NaSrTlSiO₄ in P6₃mc, hexagonal was studied in ML-r2SCAN, where its estimated band gap equals 3.7 eV.